At the ML-r2SCAN level, ThYOs4Ge4 (P4/mmm, #123) shows a 633 nm reflectance of 39 %.

At the ML-r2SCAN level, Ag7NbF12 (R-3, #148) shows an effective mass of electrons in the (001) plane of 0.7 m₀.